Estimates, from a fitted model

Columns: ML-estimated coefficient of thermal conductivity [W/(cm K)]; ML-estimated bulk modulus [GPa]
Co(IO3)3 | 0.016 35
BiHo$_{3}$S$_{6}$ | 0.008 68
Ga$_{4}$HgS$_{7}$ | 0.014 47
Mn$_{0.003}$Ca$_{1.008}$In$_{0.0015}$Mg$_{0.984}$Fe$_{0.0035}$C$_{2}$O$_{6}$ | 0.057 100
Co$_{0.2}$Cu$_{0.8}$O | 0.047 110
Ca$_{0.251}$Sr$_{0.753}$Ni$_{0.982}$Ho$_{0.011}$Co$_{0.003}$C$_{2}$O$_{6}$ | 0.030 90
TiCuAs | 0.037 120
Li$_{2}$CoH$_{4}$Se$_{2}$O$_{10}$ | 0.017 44
cubic FeN$_{3}$ (Im$\bar{3}$, No. 204) | 0.13 71
MgSn2O5 | 0.10 160
YSi$_{12}$ | 0.22 90
BaNaF$_{3}$ | 0.027 55
NaGd(WO$_{4}$)$_{2}$ | 0.029 110
ZrTl$_{2}$PbS$_{3.4}$O$_{0.6}$ | 0.0058 36
Rb$_{2}$CuAs$_{2}$ | 0.009 21
Hf$_{2}$Os$_{12}$P$_{7}$ | 0.11 280
Ca3AlSb3 | 0.015 41
MgSnP$_{2}$ | 0.078 63
cubic LuNi$_{0.81}$Co$_{0.19}$Sb (F$\bar{4}$3m, No. 216) | 0.025 100
Cs3B2Br9 | 0.0046 8
La$_{0.01}$Ca$_{0.99}$Fe$_{5}$As$_{3}$ | 0.028 110
Sm$_{3}$LaSb$_{5}$ | 0.080 67
Li4SrMo3O12 | 0.020 51
ScAgSe$_{2}$ | 0.011 61